Neural-network predictions for known or invented materials (not simulated directly).

[ML-r2SCAN+rVV10] amorphous Sb27As19Se54 (remark: a learned potential made the glass): formation energy per atom (E_form) = -0.11 eV/atom
[ML-r2SCAN+rVV10] melt-quenched amorphous silicon-tellurium-selenium (26 at.% Si, 55 at.% Te and 19 at.% Se) (remark: a learned potential made the glass): formation energy per atom (E_form) = -0.07 eV/atom
[ML-r2SCAN+rVV10] amorphous Ta53C37Ba10 oxide (remark: a learned potential made the glass): formation energy per atom (E_form) = -2.80 eV/atom
[ML-r2SCAN+rVV10] melt-quenched amorphous arsenic-phosphorus-sulfur (25 at.% As, 32 at.% P and 43 at.% S) (remark: a learned potential made the glass): formation energy per atom (E_form) = -0.04 eV/atom
[ML-r2SCAN+rVV10] amorphous Ga44Al19P19Te18 oxide (remark: a learned potential made the glass): formation energy per atom (E_form) = -2.17 eV/atom
[ML-r2SCAN+rVV10] melt-quenched amorphous Hf₂₇.₄Al₅.₁Zr₁.₇O₆₅.₈ (remark: a learned potential made the glass): formation energy per atom (E_form) = -3.66 eV/atom
[ML-r2SCAN+rVV10] amorphous Zn51In43Ge6 oxide (remark: a learned potential made the glass): formation energy per atom (E_form) = -1.67 eV/atom
[ML-r2SCAN+rVV10] amorphous As14Ge27P11Se48 (remark: a learned potential made the glass): formation energy per atom (E_form) = -0.07 eV/atom
[ML-DFT-r2SCAN] amorphous iron-niobium-strontium (42 at.% Fe, 36 at.% Nb and 22 at.% Sr) (remark: a learned potential made the glass): formation energy per atom (E_form) = 0.32 eV/atom
[ML-r2SCAN+rVV10] melt-quenched amorphous Ta₂₅.₁Si₄.₁O₇₀.₈ (remark: a learned potential made the glass): formation energy per atom (E_form) = -3.01 eV/atom
[ML-r2SCAN+rVV10] melt-quenched amorphous C:H (53 at.% C and 47 at.% H, density 2.215 g/cm³) (remark: a learned potential made the glass): formation energy per atom (E_form) = 0.20 eV/atom
[ML-r2SCAN+rVV10] melt-quenched amorphous gallium-germanium (46 at.% Ga and 54 at.% Ge) (remark: a learned potential made the glass): formation energy per atom (E_form) = 0.12 eV/atom
[ML-r2SCAN+rVV10] melt-quenched amorphous Zn₁₃.₇Ga₁₀.₇Al₁₀.₃In₈.₁O₅₇.₃ (remark: a learned potential made the glass): formation energy per atom (E_form) = -2.13 eV/atom
[ML-r2SCAN+rVV10] amorphous Zn34Mg28Nb24Sn14 oxide (remark: a learned potential made the glass): formation energy per atom (E_form) = -2.37 eV/atom
[ML-r2SCAN+rVV10] amorphous As7Te42Ge51 (remark: a learned potential made the glass): formation energy per atom (E_form) = 0.08 eV/atom
[ML-DFT-r2SCAN] amorphous copper-molybdenum-phosphorus (80 at.% Cu, 4 at.% Mo and 16 at.% P) (remark: a learned potential made the glass): formation energy per atom (E_form) = 0.02 eV/atom
[ML-DFT-r2SCAN] amorphous nickel-silicon (68 at.% Ni and 32 at.% Si) (remark: a learned potential made the glass): formation energy per atom (E_form) = -0.40 eV/atom
[ML-r2SCAN+rVV10] melt-quenched amorphous Zr₁₉.₃Hf₁₁.₅Al₃O₆₆.₂ (remark: a learned potential made the glass): formation energy per atom (E_form) = -3.65 eV/atom
[ML-r2SCAN+rVV10] melt-quenched amorphous Zn₃₉.₂In₈.₆O₅₂.₂ (remark: a learned potential made the glass): formation energy per atom (E_form) = -1.57 eV/atom
[ML-r2SCAN+rVV10] amorphous Ti74Li18Si8 oxide (remark: a learned potential made the glass): formation energy per atom (E_form) = -3.18 eV/atom
[ML-r2SCAN+rVV10] melt-quenched amorphous Mg₁₃.₉Hf₉Nb₈.₃B₆.₄O₆₂.₃ (remark: a learned potential made the glass): formation energy per atom (E_form) = -3.08 eV/atom
[ML-r2SCAN+rVV10] melt-quenched amorphous Ti₁₃.₂Nb₁₁.₉Ge₆.₃O₆₈.₇ (remark: a learned potential made the glass): formation energy per atom (E_form) = -2.80 eV/atom
[ML-r2SCAN+rVV10] melt-quenched amorphous Al₂₈.₂Y₁₅.₉O₃₅.₈N₂₀.₁ (remark: a learned potential made the glass): formation energy per atom (E_form) = -2.70 eV/atom
[ML-r2SCAN+rVV10] melt-quenched amorphous tellurium-selenium (61 at.% Te and 39 at.% Se) (remark: a learned potential made the glass): formation energy per atom (E_form) = 0.11 eV/atom
[ML-r2SCAN+rVV10] melt-quenched amorphous Bi₃₁.₇Zr₆.₉O₆₁.₄ (remark: a learned potential made the glass): formation energy per atom (E_form) = -1.78 eV/atom
[ML-DFT-r2SCAN] amorphous Fe66P34 (remark: a learned potential made the glass): formation energy per atom (E_form) = -0.18 eV/atom
[ML-r2SCAN+rVV10] melt-quenched amorphous La₁₉.₄Zn₁₁.₃Sn₉.₇O₅₉.₇ (remark: a learned potential made the glass): formation energy per atom (E_form) = -2.69 eV/atom
[ML-r2SCAN+rVV10] melt-quenched amorphous silicon-antimony-selenium (5 at.% Si, 5 at.% Sb and 90 at.% Se) (remark: a learned potential made the glass): formation energy per atom (E_form) = 0.00 eV/atom
[ML-r2SCAN+rVV10] amorphous Sn56In34Ni10 oxide (remark: a learned potential made the glass): formation energy per atom (E_form) = -1.75 eV/atom
[ML-r2SCAN+rVV10] amorphous Ga22Sb25Se29Te24 (remark: a learned potential made the glass): formation energy per atom (E_form) = -0.28 eV/atom
[ML-r2SCAN+rVV10] melt-quenched amorphous Ti₁₄.₉Al₁₃.₁Si₇.₅O₆₄.₅ (remark: a learned potential made the glass): formation energy per atom (E_form) = -3.17 eV/atom
[ML-r2SCAN+rVV10] melt-quenched amorphous antimony-tellurium-selenium (24 at.% Sb, 68 at.% Te and 8 at.% Se) (remark: a learned potential made the glass): formation energy per atom (E_form) = 0.03 eV/atom